Machine-learning estimates, not calculations

* gallium phosphide, S_P–Be_i: estimated DFT-HSE06 (remark: shallow levels aren't counted) transition level (3+/+) below Ec 1.68 eV
* wurtzite BeO [P63mc], Li on Be's site next to interstitial C: ML-predicted DFT-HSE06 pair binding energy for Fermi level at the conduction band minimum (positive = bound) -0.76 eV
* zinc-blende ZnS [F-43m], Be on Zn's site next to interstitial Ni: surrogate DFT-HSE06 (remark: shallow levels aren't counted) double donor level (2+/+) above Ev 0.71 eV
* HfO2 [P21/c], C migration by the vacancy mechanism, monoclinic, on Hf's site, paired with a vacancy of Hf, charge -4: ML-DFT-r2SCAN migration barrier 3.7 eV
* zinc-blende GaAs [F-43m], O on As's site next to interstitial Li: estimated DFT-HSE06 pair binding energy for neutral defects (positive = bound) 1.33 eV
* ordered Hf0.5Zr0.5O2 [Pc], La_Hf–Li_Zr, ordered alloy phase: surrogate DFT-HSE06 (remark: shallow levels aren't counted) double acceptor level (-/2-) below Ec 4.12 eV
* alpha-aluminum oxide [R-3c], Cl_O–W_Al: ML-predicted DFT-HSE06 pair binding energy for Cl_O^{•} + W_Al^{×} -> (Cl_O–W_Al)^{•} (positive = bound) 0.45 eV
* germanium, Au_Ge–B_Ge: ML-DFT-HSE06 (remark: shallow levels aren't counted) donor level (+/0) above Ev 0.02 eV
* β-silicon nitride [P6_3/m], V_N-mediated Te_N diffusion, 2+ charge state: ML-predicted DFT-r2SCAN migration barrier 4.98 eV
* rutile germania, W_Ge–N_i: ML-DFT-HSE06 (remark: shallow levels aren't counted) triple donor level (3+/2+) below Ec 2.79 eV
* beta-Ga2O3 [C2/m], C on Ga's site next to a vacancy of Ga: ML-estimated DFT-HSE06 (remark: shallow levels aren't counted) double donor level (2+/+) above Ev 1.2 eV
* diamond (carbon), Be_C–Li_i: estimated DFT-HSE06 pair binding energy for Be_C′ + Li_i^{•} -> (Be_C–Li_i)^{×} (positive = bound) 2.87 eV
* aluminum nitride, O_N–Sr_Al: ML-DFT-HSE06 (remark: shallow levels aren't counted) donor level (+/0) above Ev 0.68 eV
* sinoite (disilicon dinitride oxide), Ga_Si–Mg_Si: ML-estimated DFT-HSE06 pair binding energy for Ga_Si′ + Mg_Si^{×} -> (Ga_Si–Mg_Si)′ (positive = bound) 0.5 eV
* 2H-MoS2 [P63/mmc], B on Mo's site next to a vacancy of Mo: ML-predicted DFT-HSE06 (remark: shallow levels aren't counted) double acceptor level (-/2-) above Ev 0.7 eV
* fluorite-type calcium fluoride [Fm-3m], Al_i migration, 1- charge state: estimated DFT-r2SCAN migration barrier 0.94 eV
* 4H-silicon carbide, Ga_Si–Sn_Si: ML-predicted DFT-HSE06 pair binding energy for neutral defects (positive = bound) 0 eV
* cubic BAs [F-43m], Be on B's site next to K on B's site: ML-DFT-HSE06 (remark: shallow levels aren't counted) double acceptor level (-/2-) below Ec 0.43 eV
* 2H-WSe2 [P63/mmc], B on W's site next to Ta on W's site: surrogate DFT-HSE06 pair binding energy for B_W′′ + Ta_W′ -> (B_W–Ta_W)′′′ (positive = bound) -0.74 eV
* monoclinic zirconium dioxide [P2_1/c], Al_Zr–Be_i: ML-DFT-HSE06 pair binding energy for Al_Zr^{×} + Be_i^{••} -> (Al_Zr–Be_i)^{••} (positive = bound) 0.76 eV
* indium phosphide, Nb_In–Se_P: surrogate DFT-HSE06 (remark: shallow levels aren't counted) double donor level (2+/+) above Ev 0.43 eV
* gallium nitride, F_N–Ga_i: estimated DFT-HSE06 pair binding energy for F_N^{×} + Ga_i^{•} -> (F_N–Ga_i)^{•} (positive = bound) 1.75 eV
* diamond cubic Si [Fd-3m], interstitial C next to interstitial Cl: ML-estimated DFT-HSE06 pair binding energy for neutral defects (positive = bound) 2.21 eV
* zircon-type hafnium silicate [I4_1/amd], Mo_i migration, 4+ charge state: ML-predicted DFT-HSE06 migration barrier 1.16 eV
* cubic yttria [Ia-3], Cl_O–W_Y: surrogate DFT-HSE06 (remark: shallow levels aren't counted) triple acceptor level (2-/3-) above Ev 5.59 eV
* aluminum arsenide, F_As–O_i: ML-DFT-HSE06 pair binding energy for F_As^{×} + O_i^{×} -> (F_As–O_i)^{×} (positive = bound) 1.02 eV
* magnesium oxide, Al_Mg–Co_i: ML-DFT-HSE06 (remark: shallow levels aren't counted) double donor level (2+/+) above Ev 4.91 eV
* IGZO [P2/m], V_Ga–V_Zn, ordered alloy phase: surrogate DFT-HSE06 (remark: shallow levels aren't counted) transition level (4-/5-) above Ev 2.59 eV
* C-type scandia, Cl_O–F_i: estimated DFT-HSE06 pair binding energy for neutral defects (positive = bound) 4.77 eV
* h-BN [P63/mmc], Hf on B's site next to interstitial C: ML-estimated DFT-HSE06 pair binding energy for Fermi level at the conduction band minimum (positive = bound) 1.82 eV
* zinc telluride, V_Te-mediated As_Te diffusion, 3+ charge state: ML-DFT-r2SCAN migration barrier 1.32 eV
* alpha-SnO [P4/nmm], Hf on Sn's site next to interstitial H: surrogate DFT-HSE06 pair binding energy for neutral defects (positive = bound) 0.15 eV